Surrogate-model predictions

With ML-predicted r2SCAN+rVV10, we obtain for a film of BeO(101̄0) on Ca₄Sb₂O(001) an ideal work of separation (W_sep) of 0.6 J m⁻².
Calculations on a film of Nb₂Se(001) on PtTe₂(0001) with ML-predicted r2SCAN+rVV10 yield an ideal work of separation (W_sep) of 0.6 J m⁻².
With ML-predicted r2SCAN+rVV10, we obtain for a film of SrTl(110) on ferroelectric orthorhombic ZrO₂(110) (remark: this method failed a lab check: work of separation) an ideal work of separation (W_sep) of 1.4 J m⁻².
Calculations on a film of Mo₅Si₃(100) on LiOH(001) with ML-predicted r2SCAN+rVV10 (remark: this method failed a lab check: work of separation) yield an ideal work of separation (W_sep) of 0.8 J m⁻².
Calculations on a film of ZrB₁₂(111) on Ga(100) with ML-predicted r2SCAN+rVV10 yield an ideal work of separation (W_sep) of 2.3 J m⁻².
Calculations on a film of ThN(111) on HfIr₃(111) with ML-predicted r2SCAN+rVV10 yield an ideal work of separation (W_sep) of 4.4 J m⁻².
With ML-predicted r2SCAN+rVV10, we obtain for a film of BaNb₇O₉(001) on KYS₂(0001) (remark: this method failed a lab check: work of separation) an ideal work of separation (W_sep) of 0.3 J m⁻².
With ML-predicted r2SCAN+rVV10, we obtain for Pa-3 CuS2(100) on Pm-3m ScPt3(100) an ideal work of separation (W_sep) of 2.4 J m⁻².
With ML-predicted r2SCAN+rVV10, we obtain for Im-3m Mo(111) on Im-3m Nb(110) an ideal work of separation (W_sep) of 4.5 J m⁻².
With ML-predicted r2SCAN+rVV10, we obtain for I222 Ag2BaSnSe4(001) on Pca21 ZrO2(110) an ideal work of separation (W_sep) of 0.8 J m⁻².
Calculations on a film of Pt(110) on SrN₆(011) with ML-predicted r2SCAN+rVV10 (remark: this method failed a lab check: work of separation) yield an ideal work of separation (W_sep) of 1 J m⁻².
Calculations on a film of TiB₂(101̄2) on CaO(100) with ML-predicted r2SCAN+rVV10 (remark: this method failed a lab check: work of separation) yield an ideal work of separation (W_sep) of 1.3 J m⁻².
Calculations on a film of TbAs(100) on AuI(001) with ML-predicted r2SCAN+rVV10 (remark: this method failed a lab check: work of separation) yield an ideal work of separation (W_sep) of 0.4 J m⁻².
With ML-predicted r2SCAN+rVV10, we obtain for a film of PtO₂(010) on LaGaO₃(001) an ideal work of separation (W_sep) of 2.7 J m⁻².
Calculations on Pnma Bi2S3(100) on F-43m VFeSb(110) with ML-predicted r2SCAN+rVV10 yield an ideal work of separation (W_sep) of 1.5 J m⁻².
With ML-predicted r2SCAN+rVV10, we obtain for Pm-3m Sc3InN(110) on R-3c Ti2O3(0001) an ideal work of separation (W_sep) of 2.5 J m⁻².